These calculated values have been blurred a little, so none is exact

zircon-type HfSiO4, Au interstitial migration, singly negative; approximate r²SCAN; migration energy barrier along the [0 0 1] direction 0.42 eV
AlAs, migration of the S_As–Vac_As pair, doubly negative; approximate r²SCAN; E_m (3D) 2.45 eV
monoclinic HfO2 (space group P21/c), Lu on Hf's site next to Mg on Hf's site; approximate HSE (remark: the host may rearrange around Lu_Hf–Mg_Hf(+2); the host may rearrange around Lu_Hf–Mg_Hf(+1)); E(2+/+) - E_VBM 0.02 eV
diamond-cubic C, migration of the N_C–Vac_C pair, singly negative, unpaired electrons: 2; approximate r²SCAN (remark: If the spin changes on the way, to 0 unpaired electrons, the barrier in r2SCAN could be as low as 5.76 eV; If the spin changes on the way, to 0 unpaired electrons, the barrier in HSE06 could be as low as 6.05 eV, or lower if opposite spins part); E_m (3D) 6.5 eV
Si, substitutional P dopant complexed with a Si self-interstitial; approximate HSE (remark: the host may rearrange around P_Si–Si_i(+3); P_Si–Si_i(+1) has rearranged away from the named sites; at or just beyond a band edge in HSE06); E(3+/+) - E_VBM 0.34 eV
2H-MoS2 (space group P63/mmc), O substitutional on S complexed with a Ta substitutional on Mo; approximate HSE; association energy for neutral defects (positive means attraction) 0.81 eV
BN (space group F-43m), C on B's site next to O on N's site; approximate HSE (remark: C_B–O_N(-3) has rearranged away from the named sites; some electrons of C_B–O_N(-3) may be the host's own); association energy for (C_B–O_N)^{3-} formed from C_B^{-} + O_N^{-} + e⁻ (positive means attraction) 2.3 eV
AlN, Zr substitutional on Al complexed with a N vacancy defect; approximate HSE; association energy for neutral defects (positive means attraction) 2.22 eV
baddeleyite (ZrO2), Ga substitutional on Zr complexed with a Nb substitutional on Zr; approximate HSE (remark: the host may rearrange around Ga_Zr–Nb_Zr(+2)); E(2+/+) - E_VBM 0.59 eV
alpha-quartz SiO2 (space group P3221), P substitutional on Si complexed with a S substitutional on O; approximate HSE; E(+/-) - E_VBM 5.7 eV
InGaZnO4 (space group P2/m), Hf substitutional on In complexed with an In vacancy defect, ordered alloy structure; approximate HSE (remark: the host may rearrange around Hf_In–v_In(+1); Hf_In–v_In can rearrange into a lower defect; the host may rearrange around v_In(0)); association energy for (Hf_In–Vac_In)^{+} formed from Hf_In^{+} + Vac_In^{0} (positive means attraction) 0.61 eV
garnet Y3Al5O12, Ga interstitial migration, triply positive; approximate HSE; E_m (3D) 0.73 eV
GaP, Mg substitutional on Ga complexed with a Zn substitutional on Ga; approximate HSE; association energy for (Mg_Ga–Zn_Ga)^{-} formed from Mg_Ga^{-} + Zn_Ga^{-} + h⁺ (positive means attraction) -0.26 eV
GaAs, Te substitutional on As complexed with an As vacancy defect; approximate HSE (remark: the host may rearrange around Te_As–v_As(0); Te_As–v_As can rearrange into a lower defect); E(2+/0) - E_VBM 0.18 eV
GaN, Ca substitutional on Ga complexed with a Li substitutional on Ga; approximate HSE (remark: the host may rearrange around Ca_Ga–Li_Ga(0)); association energy for (Ca_Ga–Li_Ga)^{0} formed from Ca_Ga^{0} + Li_Ga^{0} (positive means attraction) 1.05 eV
rutile TiO2, As interstitial migration, net charge +5; approximate r²SCAN (remark: The test that the top is a first-order saddle didn't settle); migration energy barrier along the [0 0 1] direction 0.77 eV
rutile GeO2 (space group P42/mnm), N on O's site next to N on O's site; approximate HSE; acceptor ionization energy (0/-) 2.19 eV
MgO, migration of the Al_Mg–Vac_Mg pair, singly negative; approximate r²SCAN; E_m (3D) 2.57 eV
4H-SiC, Si antisite on the C site complexed with a C vacancy defect; approximate HSE (remark: Si_C–v_C(-2) can rearrange into a lower defect; Si_C–v_C can rearrange into a lower defect); E(-/2-) - E_VBM 3.57 eV
fluorite-type NiSi2, migration of the Mn_Ni–Vac_Ni pair; approximate r²SCAN (remark: The final single points moved r2SCAN's barrier by +0.35 eV, so it depends on the k-points, or on which electronic state a run finds; In r2SCAN the search met a form with two or more host atoms on other elements' sites, 1.5 eV under the path's top; The r2SCAN search in 96 sites also met a path whose top is at only about 3.0 eV); E_m (3D) 4.44 eV
Rh, migration of the Pt_Rh–Vac_Rh pair; approximate r²SCAN; E_m (3D) 1.95 eV
beta-Ga2O3 (space group C2/m), Li substitutional on Ga complexed with a S substitutional on O; approximate HSE (remark: Li_Ga–S_O(+4) has rearranged away from the named sites; S_O(+4) may not be converged; the host may rearrange around S_O(+4)); association energy for (Li_Ga–S_O)^{4+} formed from Li_Ga^{0} + S_O^{4+} (positive means attraction) 6.43 eV
bixbyite In2O3 (space group Ia-3), F substitutional on O complexed with a N substitutional on O; approximate HSE; association energy for (F_O–N_O)^{+} formed from F_O^{+} + N_O^{0} (positive means attraction) 0.09 eV
HfZrO4 (space group Pc), C on O's site next to W on Hf's site, an ordered alloy; approximate HSE; association energy for neutral defects (positive means attraction) 3.06 eV
bixbyite Y2O3, C interstitial migration, net charge +4; approximate r²SCAN; E_m (3D) 1.82 eV
rhombohedral perovskite LaAlO3, Mg substitutional on Al complexed with a Mg substitutional on Al; approximate HSE (remark: the host may rearrange around Mg_Al–Mg_Al(+1); the host may rearrange around Mg_Al–Mg_Al(0)); donor ionization energy (+/0) 5.15 eV
α-Al2O3 (space group R-3c), Ca on Al's site next to interstitial Cu; approximate HSE (remark: Ca_Al–Cu_i(+3) may not be converged); E_CBM - E(3+/2+) 7.95 eV
zircon (ZrSiO4), F substitutional on O complexed with a Si vacancy defect; approximate HSE (remark: F_O–v_Si can rearrange into a lower defect; the host may rearrange around F_O(-1); v_Si can rearrange into a lower defect); association energy for Fermi level at the host's own trapped electron's level (positive means attraction) 1.65 eV
alpha-SnO (space group P4/nmm), F on O's site next to F on O's site; approximate HSE; association energy for Fermi energy at the valence band edge (positive means attraction) -0.38 eV
TiN, vacancy-mediated vanadium diffusion on the Ti sublattice; approximate r²SCAN; E_m (3D) 3.66 eV